Sr<sub>2</sub>Sn<sub>8</sub>Sb<sub>2</sub>Au (space group P-3m1)
functional: ML-r2SCAN+rVV10
predicted electronic band gap: 0.00 eV

K2NaSb (space group Cmcm)
functional: ML-r2SCAN+rVV10
CBM effective mass: 0.172 m0

BaAcFe<sub>2</sub>BO<sub>7</sub> (space group P-1), Gd at the Ba position (Gd<sub>Ba</sub>)
functional: ML-r2SCAN with HSE06 band edges
remark: further charges may be stable; 4f levels left out
(1−/0) CTL above the VBM: 3.67 eV

cubic LaCd(100)/cubic LiH(100) interface
functional: ML-r2SCAN+rVV10 with HSE06 band edges
remark: this method failed a lab check
E<sub>c</sub> − E<sub>F</sub> at the interface: 0.86 eV

InAs/In0.4375Al0.5625As on In0.5Al0.5As(001)
functional: ML-HSE06+SOC
remark: this method failed a lab check
conduction band offset ΔE<sub>c</sub> (positive if lower in InAs): 0.78 eV

Fe<sub>3</sub>Co<sub>2</sub>Pt<sub>2</sub>W (space group Pmm2)
functional: ML-DFT (r2SCAN)
formation enthalpy: -0.09 eV/atom

Si<sub>3</sub>Se<sub>5</sub>S(100) (space group P4<sub>2</sub>/m), from the bulk band edges
functional: ML-r2SCAN+rVV10
IP: 6.03 eV

Ca2DyTaO6 (space group P21/c)
functional: ML-r2SCAN+rVV10
remark: 4f levels left out
predicted electronic band gap: 4.53 eV

a-Se-Mg (12 at.% Mg, balance Se)
functional: ML-r2SCAN with HSE06's shift
remark: a learned potential made the glass; this method failed a lab check
predicted Tauc-plot optical bandgap: 1.52 eV

LiCdZn<sub>2</sub>F<sub>8</sub> (space group C2/m)
functional: ML-DFT (r2SCAN)
formation enthalpy: -2.39 eV/atom

Sr2YCuNi (space group P-3m1)
functional: ML-DFT (r2SCAN)
bulk elastic modulus: 24.8 GPa

monoclinic Al<sub>2</sub>Ge<sub>2</sub>O<sub>7</sub>(11-1) covered by cubic ZnSe(110)
functional: ML-r2SCAN+rVV10
remark: this method failed a lab check
work of separation: 0.46 J m-2

ordered CaCdSn<sub>0.5</sub>Ge<sub>0.5</sub>O<sub>4</sub> (space group P-4m2)
functional: ML-DFT (r2SCAN)
CBM effective mass: 0.33 m0

Y2Rh3PdIn2 (space group P3m1)
functional: ML-DFT (r2SCAN)
bulk elastic modulus: 120 GPa

ordered TlZn<sub>0.5</sub>Mg<sub>0.5</sub>F<sub>3</sub> (space group Ibam)
functional: ML-r2SCAN+U
predicted electronic band gap: 4.38 eV

ordered Al<sub>0.5</sub>In<sub>0.5</sub>N (space group Pna2<sub>1</sub>), (In_Al + Al_In) defect complex, charge: 0
functional: ML-DFT (r2SCAN)
formation energy of a pair of neighbouring anti-site defects: 0.53 eV

Sn(100) on OsB2(210) (ruthenium diboride structure)
functional: ML-r2SCAN+rVV10
remark: this method failed a lab check
work of separation: 1.82 J m-2

zirconium in nickel at 750 K
functional: ML-DFT (r2SCAN)
grain boundary segregation free energy: -1.12 eV

LiCuGe2Te2P6 (space group Cmmm)
functional: ML-DFT (r2SCAN)
mean linear CTE at 300 K: 14.1 ×10⁻⁶ K⁻¹

cubic BaSe(100) grown on cubic ZrO<sub>2</sub>(110)
functional: ML-r2SCAN+rVV10 with HSE06 band edges
valence band offset ΔE<sub>v</sub> (positive if lower in ZrO<sub>2</sub>): 1.74 eV

HfRhPt (space group P63/mmc)
functional: ML-DFT (r2SCAN)
shear modulus G: 45.6 GPa

HfNb2Bi (space group P42/mmc), neutral Bi vacancy, Bi-rich
functional: ML-r2SCAN+rVV10
E<sub>f</sub>: 3.59 eV

Ir (space group Fm-3m), Sr in dilute solid solution
functional: ML-DFT (r2SCAN)
heat of solution with respect to the pure elemental solute: 3.53 eV

C2H9N5O7 (space group P-1)
functional: ML-r2SCAN+rVV10
CBM effective mass: 11.7 m0